# A fitted model's guesses for known or invented materials (not simulated directly)

When Ca2BiF8 in Imm2 is calculated with ML-r2SCAN shifted to the HSE06 gap, the direct absorption at 589 nm is 0 per μm. When Ba2Ni7Br18 in P-1 is calculated with ML-r2SCAN+U and HSE06, the highest polar longitudinal frequency is 240 cm-1.